ML estimates (not calculations).

crystal	symmetry	case	method	remark	result
Cr₂IrGa₂	I4/mmm, tetragonal	(001) surface plane	ML-r²SCAN	-	electron work function 3.75 eV
Ti-ended calcium titanate (010) (orthorhombic perovskite type) with a cobalt(0001) overlayer	-	-	ML-r2SCAN+rVV10 with HSE06 band edges	-	electron barrier height 0.51 eV
Cr3Ge on BAs(001)	-	-	ML-r2SCAN with HSE06 band edges	this method failed a lab check	electron barrier height 1.24 eV
film of CaGa₄O₇(201̄) [C2/c] on iron diselenide (101) [Pnnm]	-	-	ML-r2SCAN+rVV10	this method failed a lab check	W_sep 0.88 J/m2
body-centered cubic Ta	-	single yttrium impurity atom	ML-r²SCAN	-	solution energy E_sol (elemental solute reference) 2.10 eV
WO(As2O7)	P3	-	ML-r2SCAN+rVV10	without LO-TO splitting	maximum zone-center phonon frequency (no LO-TO splitting) 1095 1/cm
film of lutetium tantalate (010) [P2/c] on boron nitride (110) [F4̄3m]	-	-	ML-r2SCAN+rVV10	this method failed a lab check	W_sep 1.07 J/m2
MnNbO₃F	Pna2₁, orthorhombic	-	ML-HSE06	-	predicted E_gap 3.71 eV